| Formula | Space group | Case | Method | Work function [eV] |
|---|---|---|---|---|
| (130) Pd2Dy3Si3 surface | Cmcm | - | ML-DFT (r2SCAN) | 3.70 |
| (20-3) In5Al2Sc4 surface | P2/m | - | ML-DFT (r2SCAN) | 4.12 |
| (11-20) ReTiB surface | P3m1 | - | ML-DFT (r2SCAN) | 4.20 |
| Ca3Mg6GeP6Pd4 | P4/mmm | (103) surface | ML-DFT (r2SCAN) | 3.76 |
| (001) SnCu5Ni6 surface | Cmmm | - | ML-DFT (r2SCAN) | 4.61 |
| (112) In4AgCa surface | Cmcm | - | ML-r2SCAN+rVV10 | 4.00 |
| (110) AuHf surface | Cmcm | - | ML-r2SCAN+rVV10 | 4.43 |
| (001) ZrInAgTe4 surface | C2 | - | ML-r2SCAN+rVV10 | 4.94 |
| (11-20) La8SbP3Te4 surface | R-3m | - | ML-DFT (r2SCAN) | 2.99 |
| V3Ag | Pm-3n | (211) surface | ML-DFT (r2SCAN) | 4.02 |
| (010) Ti4YC6 surface | Cmcm | - | ML-DFT (r2SCAN) | 3.16 |
| (101) IrMo surface | Pmma | - | ML-DFT (r2SCAN) | 4.51 |
| (10-11) Zn3La6Ba2 surface | R-3m | - | ML-DFT (r2SCAN) | 2.60 |
| (312) CoSc3Si3 surface | Pnma | - | ML-DFT (r2SCAN) | 3.64 |
| (0001) Ag3Ga4Ti2Hf6 surface | R-3m | - | ML-DFT (r2SCAN) | 3.64 |
| (20-1) Ce2CI3 surface | C2/m | - | ML-DFT (r2SCAN) | 4.16 |
| PdMn11Ag | C2/m | (010) surface | ML-DFT (r2SCAN) | 4.02 |
| (102) Al2CoFe surface | P2/m | - | ML-DFT-PBEsol | 4.69 |
| (01-18) W4Hf5C5N4 surface | R-3m | - | ML-DFT (r2SCAN) | 3.60 |
| MoAlB4 | P6/mmm | (20-21) surface | ML-DFT (r2SCAN) | 4.49 |
| (110) Lu6Te2Ti surface | P21/c | - | ML-DFT (r2SCAN) | 3.21 |
| (11-4) Pd2Nb5Ta2 surface | P-1 | - | ML-DFT (r2SCAN) | 4.45 |
| (20-21) Hf2CAs surface | P63/mmc | - | ML-DFT (r2SCAN) | 4.01 |
| (111) VNbZn2 surface | Fm-3m | - | ML-DFT (r2SCAN) | 4.20 |
| (112) Os4WZrSr2 surface | P4/mmm | - | ML-DFT (r2SCAN) | 3.14 |
| (013) ZnNi2Zr2 surface | Immm | - | ML-DFT (r2SCAN) | 3.85 |
| (11-22) TeZn5 surface | P6/mmm | - | ML-r2SCAN+rVV10 | 4.31 |
| Y2Mo2C3 | C2/m | (201) surface | ML-DFT (r2SCAN) | 3.33 |
| Mn | Pm-3n | (111) surface | ML-DFT (r2SCAN) | 3.99 |
| (131) Bi2PdSr surface | Cmcm | - | ML-DFT (r2SCAN) | 3.76 |
| (10-11) Th4C3N surface | R-3m | - | ML-DFT (r2SCAN) | 2.63 |
| (011) Zr2Ti3Ge3 surface | Cmcm | - | ML-DFT (r2SCAN) | 3.77 |